Estimates, from a fitted model

For each compound: ML-estimated highest optical mode frequency [cm⁻¹]; ML-estimated linear expansion coefficient [10⁻⁶/K]
HgCa2N2: 660 14.3
Bi3OsO7: 720 9.3
Li4ZnSeO6: 840 18.3
Co0.89Hg0.11O: 540 12.0
Sm3Te(ClO2)3: 700 13.9
CsHg2Cl5: 360 34.0
NiHgB2S5: 910 11.9
Cu3BaTe3: 190 18.9
SnCdAg2Se4: 230 4.4
SiAg2Cl6: 510 25.5
TmCdHS3: 1000 9.7
Zn2N6: 2200 22.6
KN: 1400 34.7
LiCa2ClO6: 970 26.5
Lu2GeTe0.3S4.7: 410 9.3
LiAlH2CO5: 3300 18.3
Sn2In2Te5: 130 18.9
Hg0.87Cd0.13Se: 190 5.1
NdAlZn: 260 13.2
Tl2PtBr4: 210 36.3
FeSeF7: 710 25.5
LiAsNiO4: 900 12.9
InAsS3: 370 14.7
Mg2MnH6: 1900 19.2
Ag0.01Au0.99: 140 15.0
Sc2Se5O13: 940 20.3
Zr3Sb4Rh3: 250 9.7
Ima2 Sr2ScCrO5: 740 10.7
PrFe4Sn12: 220 16.3
copper titanate (CuTiO3): 780 7.8
Zn3Sb1.96As0.04: 200 16.9
Te0.9118Se0.0582O2: 810 16.5